Machine-learning estimates, not calculations

ML-HSE06 hybrid DFT run on β-Ga2O3 (space group C2/m), interstitial Fe next to interstitial Na (remark: shallow levels aren't counted) finished: transition level above valence band (+3/+2) = 1.77 eV
estimated r2SCAN meta-GGA run on 4H-CSi, Re_i migration, q=+2 finished: migration barrier = 2.48 eV
surrogate HSE06 hybrid DFT run on α-Al2O3 (space group R-3c), Lu on Al's site next to S on O's site finished: binding energy (positive if they attract) (Lu_Al(0) + S_O(+4) → Lu_Al–S_O(+4)) = 1.1 eV
ML-estimated HSE06 hybrid DFT run on monoclinic HfO2 (space group P21/c), vacancy of O next to interstitial Na finished: binding energy (positive if they attract) (v_O(+2) + Na_i(+1) → v_O–Na_i(+3)) = -0.13 eV